Calculated results with some random noise added

4H-SiC in P63mc, F on C's site next to interstitial O
functional: approximate HSE06
binding energy (energy cost of separating the pair) for (F$_{C}$-O$_{i}$) (q = 0) formed from F$_{C}$ (q = 0) + O$_{i}$ (q = 0): 5.3 eV

alpha-quartz GeO$_2$, pair made of a substitutional F impurity at the O site and a substitutional F impurity at the O site
functional: approximate HSE06
binding energy (energy cost of separating the pair) for (F$_{O}$-F$_{O}$) (q = +2) formed from F$_{O}$ (q = +1) + F$_{O}$ (q = +1): -0.41 eV